Q: What does ML-r2SCAN and HSE06 give for ZrNiLi2Se4 [Pc, #7]?
A: The maximum thickness-shear electromechanical coupling coefficient k² is 1.8 %.